Estimates from a network trained on simulations for possibly hypothetical materials (not first-principles results)

Calculations on MgMn3Cr8O16 (P-4m2) with ML-r2SCAN+U shifted to the HSE06 gap yield a threshold energy for direct absorption of 10 per micrometer of 4.56 eV.

Calculations on rhombohedral La9VP2O21 (R-3m) with ML-r2SCAN+U shifted to the HSE06 gap yield a threshold energy for direct absorption of 10 per micrometer of 5.04 eV.

Calculations on CaPtTeO6 (P312) with ML-r2SCAN shifted to the HSE06 gap yield a threshold energy for direct absorption of 10 per micrometer of 4.52 eV.

Calculations on monoclinic Rb3KTl2Cl6 (C2/m) with ML-r2SCAN+rVV10 shifted to the HSE06 gap yield a threshold energy for direct absorption of 10 per micrometer of 5.43 eV.

Calculations on orthorhombic K3EuMn3O8(OH)2 (Pnma) with ML-r2SCAN shifted to the HSE06 gap yield a threshold energy for direct absorption of 10 per micrometer of 2.46 eV.

Calculations on triclinic Ba3Ca2Ta2O10 (P-1) with ML-r2SCAN shifted to the HSE06 gap yield a threshold energy for direct absorption of 10 per micrometer of 5.78 eV.

With ML-r2SCAN shifted to the HSE06 gap, we obtain for orthorhombic Ag2GeTeS2 (Cmc21) a threshold energy for direct absorption of 10 per micrometer of 2.25 eV.

With ML-r2SCAN+rVV10 shifted to the HSE06 gap, we obtain for monoclinic Ra2Sr5CaSnTe9 (Cc) a threshold energy for direct absorption of 10 per micrometer of 2.81 eV.

With ML-r2SCAN shifted to the HSE06 gap, we obtain for hexagonal Rb5CaNbP4 (P63mc) a threshold energy for direct absorption of 10 per micrometer of 2.30 eV.

With ML-r2SCAN+rVV10 shifted to the HSE06 gap, we obtain for trigonal ZnIn2P2Te (P-3m1) a threshold energy for direct absorption of 10 per micrometer of 2.47 eV.

Calculations on monoclinic ScGaB2O8 (C2/m) with ML-r2SCAN+U shifted to the HSE06 gap yield a threshold energy for direct absorption of 10 per micrometer of 5.97 eV.

With ML-r2SCAN+U shifted to the HSE06 gap, we obtain for orthorhombic NaMgVO4 (Pnma) a threshold energy for direct absorption of 10 per micrometer of 5.42 eV.